formula, space group, functional, result
monoclinic BaRaSr2Ga4Te5Se5, Cc, ML-r²SCANh, high-frequency dielectric constant 6.1
monoclinic HfSnPdS6, P2_1/c, ML-r²SCAN and r²SCAN+rVV10, high-frequency dielectric constant 10
triclinic SrGa(LuO3)F2, P-1, ML-r2SCAN meta-GGA, high-frequency dielectric constant 3.1
BiPO4, C2/c, ML-r2SCAN meta-GGA, ε_elec from r2SCAN 4.1
CsAg2I3, Cmcm, ML-HSE06 hybrid DFT, high-frequency dielectric constant 3.9
RbCaI3, Immm, ML-HSE06 hybrid DFT, high-frequency dielectric constant 3.2
cubic Gd3GaO6, Ia-3, "ML-HSE06, on the structure from r²SCAN", ion-clamped dielectric constant from the HSE06 hybrid functional 3.9
tetragonal Ni2ScO4, I4_1/a, ML-HSE06 hybrid DFT, high-frequency dielectric constant 6.1
monoclinic K2GeP2S7, C2/m, ML-r²SCAN and r²SCAN+rVV10, high-frequency dielectric constant 4.2
orthorhombic SrLa2Al2O7, Cmcm, ML-r2SCAN meta-GGA, high-frequency dielectric constant 4.1
monoclinic lanthanum tantalate, C2/c, ML-r2SCAN meta-GGA, ε_elec from r2SCAN 4.3
argyrodite Cu7PS6, P2_13, ML-r2SCAN meta-GGA, high-frequency dielectric constant 9
tetragonal La4YCu2Se8O20, P4mm, ML-HSE06 hybrid DFT, high-frequency dielectric constant 3.7
monoclinic BeSn(PO4)2, C2, ML-r2SCAN meta-GGA, ε_elec from r2SCAN 2.8
Na2CeYS4, P2/m, ML-r²SCAN and r²SCAN+rVV10, high-frequency dielectric constant 4.7
orthorhombic LiPdGaO4, Imma, ML-r2SCAN meta-GGA, high-frequency dielectric constant 5.3
triclinic AgSc(SO4)2, P-1, ML-HSE06 hybrid DFT, high-frequency dielectric constant 2.9
hexagonal Si6As3PS18, P-6m2, ML-r2SCAN meta-GGA, ε_elec from r2SCAN 4.6
orthorhombic Rb2PrCl5, Pnma, ML-HSE06 hybrid DFT, high-frequency dielectric constant 2.8
orthorhombic SiO(IO3)2, Cmc2_1, ML-r²SCAN and r²SCAN+rVV10, high-frequency dielectric constant 3.8
cubic CaY2O4, Fd-3m, ML-r2SCAN meta-GGA, ε_elec from r2SCAN 3.5
LiLaW2O8, P2/c, ML-r2SCAN meta-GGA, high-frequency dielectric constant 4.1
rhombohedral Mg3Mn3Po3H12Rh2, R3, ML-r2SCAN meta-GGA, high-frequency dielectric constant 10
monoclinic LiYbFeF6, Pc, ML-HSE06 hybrid DFT, high-frequency dielectric constant 2.5